# Neural-network predictions (not simulated directly)

Ga0.75In0.25As/Ga0.3125In0.6875P, pseudomorphic on In0.75Al0.25As(001)
functional: ML-HSE06 + spin-orbit coupling
remark: this method failed a lab check
electron barrier from the first layer into the second layer: 0.37 eV

Si/AlSb0.125As0.875, pseudomorphic on Si0.5Ge0.5(001)
functional: ML-HSE06 + spin-orbit coupling
remark: this method failed a lab check
electron barrier from the first layer into the second layer: 0.43 eV

AlP0.5625As0.4375/In0.1875Ga0.8125P0.8125Sb0.1875, pseudomorphic on GaAs(001)
functional: ML-HSE06 + spin-orbit coupling
remark: this method failed a lab check
electron barrier from the first layer into the second layer: 0.45 eV

GaAs0.75Sb0.25/GaAs0.875Sb0.125 on GaAs(001)
functional: ML-HSE06 + spin-orbit coupling
remark: this method failed a lab check
electron barrier from the first layer into the second layer: -0.07 eV